{"compound": "SrCa2Ge3O9(110) surface", "space_group": "Cmm2, orthorhombic", "system": "from the bulk band edges", "method": "ML-HSE", "VBM depth below vacuum [eV]": 7.6}
{"compound": "NbVO5", "space_group": "Pnma", "system": "(101) surface, from the bulk band edges", "method": "ML-HSE", "VBM depth below vacuum [eV]": 9.9}
{"compound": "BCrO4F", "space_group": "C2/m", "system": "(001) surface, from the bulk band edges", "method": "ML-r²SCAN", "VBM depth below vacuum [eV]": 9.2}
{"compound": "ScCuO3(001) surface", "space_group": "C2/m, monoclinic", "system": "from the bulk band edges", "method": "ML-HSE", "VBM depth below vacuum [eV]": 7.7}
{"compound": "SnBa3Ge3Se(013) surface", "space_group": "Pnma, orthorhombic", "system": "from the bulk band edges", "method": "ML-r²SCAN", "VBM depth below vacuum [eV]": 3.4}
{"compound": "Sb2O9Se2(001) surface", "space_group": "P41212, tetragonal", "system": "from the bulk band edges", "method": "ML-HSE", "VBM depth below vacuum [eV]": 7.7}
{"compound": "Ba3Yb2S6", "space_group": "R-3c", "system": "(02-21) surface, from the bulk band edges", "method": "ML-r²SCAN", "VBM depth below vacuum [eV]": 4.4}
{"compound": "Ti3ZrZn4N8(111) surface", "space_group": "Cm, monoclinic", "system": "from the bulk band edges", "method": "ML-HSE", "VBM depth below vacuum [eV]": 5.1}
{"compound": "AlCuSiO4(102) surface", "space_group": "I-4, tetragonal", "system": "from the bulk band edges", "method": "ML-r²SCAN", "VBM depth below vacuum [eV]": 5.7}
{"compound": "Sr5Al2P6", "space_group": "Pbam", "system": "(010) surface, from the bulk band edges", "method": "ML-r2SCAN+rVV10", "VBM depth below vacuum [eV]": 2.1}
{"compound": "KRa2IO6", "space_group": "Fm-3m", "system": "(100) surface, from the bulk band edges", "method": "ML-r2SCAN+U", "VBM depth below vacuum [eV]": 4.4}
{"compound": "MgGeP2", "space_group": "I-42d", "system": "(101) surface, from the bulk band edges", "method": "ML-HSE", "VBM depth below vacuum [eV]": 5.0}
{"compound": "AlHo3S6(100) surface", "space_group": "Cmc21, orthorhombic", "system": "from the bulk band edges", "method": "ML-r2SCAN+rVV10", "remark": "4f levels left out", "VBM depth below vacuum [eV]": 5.8}
{"compound": "Ce3AsS3(210) surface", "space_group": "P213, cubic", "system": "from the bulk band edges", "method": "ML-r2SCAN+rVV10", "VBM depth below vacuum [eV]": 3.8}
{"compound": "CoCs3Br5(310) surface", "space_group": "I4/mcm, tetragonal", "system": "from the bulk band edges", "method": "ML-HSE", "VBM depth below vacuum [eV]": 6.5}
{"compound": "Co3VP4O16(010) surface", "space_group": "Pm, monoclinic", "system": "from the bulk band edges", "method": "ML-HSE", "VBM depth below vacuum [eV]": 8.9}